# Neural-network predictions for known or invented materials (not simulated directly)

Within ML-r2SCAN+rVV10 with HSE06 band edges, the cubic Pd3Sn(111)/orthorhombic MgTi2O5(001) contact (remark: this method failed a lab check) is found to have a Schottky barrier Φ_n of 1.57 eV. Within ML-GGA-PBEsol, rhombohedral Ti5Mg4W3 (No. 166) is found to have an electrical resistivity at 300 K of 49 uOhm cm. amorphous Mo75Ge12Zr9Zn4 oxide was studied in ML-r2SCAN+rVV10 (remark: a learned potential made the glass), where its formation energy relative to the pure elements equals -2.30 eV atom⁻¹. Within ML-HSE06 + SOC, Al0.9375Ga0.0625As0.4375Sb0.5625/InP on InP(001) (remark: this method failed a lab check) is found to have a band offset CBM(InP) − CBM(Al0.9375Ga0.0625As0.4375Sb0.5625) of -0.64 eV. Within ML-r²SCAN, the (010) surface of GdNi4Al (Cmmm) is found to have an E_surf of 1.90 J/m². Within ML-r2SCAN+rVV10, monoclinic VFeSi8 (No. 10) is found to have a predicted E_gap of 0.00 eV. Within ML-r²SCAN, the (10-11) surface of ZnTi2VN2 (P63/mmc) is found to have an E_surf of 1.92 J/m². Within ML-r2SCAN+rVV10 with HSE06 band edges, orthorhombic CdP2(100)/cubic ZnGa2O4(110) is found to have a band offset VBM(CdP2) − VBM(ZnGa2O4) of 2.76 eV. a VPt2 contact on InGaP2(110) was studied in ML-r2SCAN with HSE06 band edges (remark: this method failed a lab check), where its Schottky barrier Φ_n equals 0.85 eV. The (010) surface of monoclinic K3InS3 (No. 15) was studied in ML-r2SCAN+rVV10, where its ionization energy equals 4.04 eV. Within ML-r²SCAN, Ag2InGa6 (C2/m) is found to have a bulk modulus of 64 GPa. an Ag3Sb contact on InGaP2(110) was studied in ML-r²SCAN, where its γ_int equals 0.57 J/m². a Zr2Cu contact on AlAs(001) was studied in ML-r2SCAN with HSE06 band edges (remark: this method failed a lab check), where its Schottky barrier Φ_n equals 0.62 eV. tetragonal AlInAs2(001) [zincblende (100)]/hexagonal WSe2(0001) was studied in ML-r2SCAN+rVV10 with HSE06 band edges, where its band offset VBM(AlInAs2) − VBM(WSe2) equals 0.53 eV. rhombohedral Ta3Nb9Si4O22 (No. 166) was studied in ML-r²SCAN, where its static relative permittivity equals 14.7. Hf3Rh5 on GaN(000-1) was studied in ML-r²SCAN, where its γ_int equals 1.65 J/m². monoclinic FeUF6·3H2O (No. 15) was studied in ML-r2SCAN+U, where its formation energy per atom equals -2.23 eV atom⁻¹. Within ML-r²SCAN, orthorhombic Cr3NaO3 (No. 71) is found to have a predicted E_gap of 0.62 eV. Within ML-r2SCAN+rVV10, a film of tetragonal PbTiO3(100) on cubic C(100) (remark: this method failed a lab check) is found to have an ideal work of separation of 2.87 J/m². The (021) surface of HfSnTe4 (Cmc21) was studied in ML-r2SCAN+rVV10, where its E_surf equals 0.27 J/m². Within ML-RPBE, the (221) surface of cubic Mg8InSn4 (No. 221) is found to have a RPBE ΔE_ads(*H) of -0.12 eV. tetragonal SrNdCoSi (No. 129) was studied in ML-r²SCAN, where its electrical resistivity at 300 K equals 38.8 uOhm cm. BaPaNbO6 (P-1) was studied in ML-r2SCANh, where its clamped-ion dielectric permittivity ε(∞) equals 3.79. tetragonal Mn(PF6)2 (No. 122) was studied in ML-r2SCAN+U and HSE06, where its clamped-ion dielectric permittivity ε(∞) equals 1.86.